Crystal & Space group & Theory & Plasma frequency ω$_{p}$ [eV] \\
\hline
orthorhombic NbNi$_{2}$Pd & Pmmn, No. 59 & ML-r²SCAN & 3.69 \\
TiCo3 & Pmm2 & ML-r²SCAN & 3.66 \\
orthorhombic Li$_{8}$Mn$_{12}$N$_{13}$ & Immm, No. 71 & ML-r²SCAN & 1.36 \\
CaAu3Sn2 & C2/m & ML-r²SCAN & 4.04 \\
trigonal Zr$_{4}$Co$_{2}$Si$_{3}$Au$_{3}$ & P3$_{1}$12, No. 151 & ML-r²SCAN & 1.67 \\
Dy3Y9Ni3C4 & P42/mmc & ML-r²SCAN & 1.47 \\
rhombohedral MgIr$_{8}$Al$_{7}$ & R$\bar{3}$m, No. 166 & ML-r²SCAN & 4.79 \\
Co3P & Cmcm & ML-r²SCAN & 3.49 \\